# Output of a DFT surrogate for materials that may not exist

[ML-DFT-r2SCAN] monoclinic thallium manganese molybdenum selenide (Tl2Mn2MoSe4) (space group C2/m): E_f = -0.65 eV/atom
[ML-r2SCAN+rVV10] tetragonal La12Fe2GeTe6 (space group P4/mmm): E_f = -1.10 eV/atom